Estimated by a model fitted to DFT

ML-predicted DFT-HSE06 run on β-Ga2O3 in C2/m, P on Ga's site next to interstitial C finished: pair binding energy (P_Ga× + Cᵢ× → (P_Ga-Cᵢ)×, isolated defects minus complex) = 1.7 eV
ML-DFT-HSE06 run on rutile GeO2 in P42/mnm, I on O's site next to a vacancy of Ge finished: pair binding energy (I_O• + V_Ge× → (I_O-V_Ge)•, isolated defects minus complex) = 4.66 eV
estimated DFT-HSE06 run on antiferrodistortive strontium titanium trioxide, P replacing O complexed with Al replacing Ti finished: pair binding energy (Al_Ti′ + P_O••••••• → (Al_Ti-P_O)••••••, isolated defects minus complex) = 1.27 eV
ML-predicted DFT-HSE06 run on zinc-blende gallium monoarsenide in F4̄3m, interstitial Li atom complexed with Si replacing As finished: pair binding energy (Si_As′ + Liᵢ• → (Si_As-Liᵢ)×, isolated defects minus complex) = 0.37 eV
ML-estimated DFT-HSE06 run on CuAu-I ordered In₀.₅Ga₀.₅As in P4̄m2, Mg replacing Ga complexed with Be replacing In, an ordered alloy finished: pair binding energy (Be_In′ + Mg_Ga′ → (Be_In-Mg_Ga)′′, isolated defects minus complex) = -0.19 eV
estimated DFT-HSE06 run on diamond cubic elemental silicon in Fd3̄m, interstitial Cr atom complexed with an interstitial Cr atom finished: pair binding energy (Fermi level at the conduction band minimum, isolated defects minus complex) = 0.98 eV
ML-predicted DFT-HSE06 run on o-hafnium(IV) oxide in Pca2₁, O vacancy complexed with Fe replacing Hf finished: pair binding energy (neutral pair from neutral constituents, isolated defects minus complex) = 4.58 eV
surrogate DFT-HSE06 run on Si₂N₂O (disilicon dinitride oxide) in Cmc2₁, O self-interstitial complexed with Cl replacing N finished: pair binding energy (Cl_N•• + Oᵢ′′ → (Cl_N-Oᵢ)×, isolated defects minus complex) = 4.15 eV